Calculated results with some random noise added

With approximate HSE06, we obtain for C substituting for O and a vacancy on the O sublattice side by side in monoclinic HfO2 (space group P21/c) a transition level below conduction band (0/-1) of 0.89 eV.